{"formula": "Ba9Ca3Zn4In16O40", "sg": "P212121", "xc": "ML-r2SCAN", "size of hydrostatic d [pC/N]": 0.00}
{"formula": "Ni2Nb9S6", "sg": "C2/m", "xc": "ML-r2SCAN", "mean sound speed [km/s]": 3.46}
{"formula": "Ir3Pt", "sg": "Cm", "xc": "ML-r2SCAN", "lead of parallel spins over the best other order [meV per magnetic atom]": 3}
{"formula": "LiCr2Bi4", "sg": "Fd-3m", "xc": "ML-r2SCAN+rVV10", "vibrational free energy (200 K) [meV/atom]": -13.0}
{"formula": "Sc4Ti4Mn5Nb2V5", "sg": "I4mm", "xc": "ML-r2SCAN", "reflectance (633 nm) [%]": 53.6}
{"formula": "MgTi3Ir3Au2", "sg": "Imma", "xc": "ML-r2SCAN", "resistivity times mean free path along best axis [×10⁻¹⁶ Ω m²]": 14.1}
{"formula": "Cs3Ca2H7", "sg": "I4/mmm", "xc": "ML-HSE06", "estimated least direct gap [eV]": 4.14}
{"formula": "SrVTiO6", "sg": "P1", "case": "at 300 kelvin", "xc": "ML-r2SCAN+U", "lattice thermal conductivity in 100 nm grains [W/(m K)]": 2.18}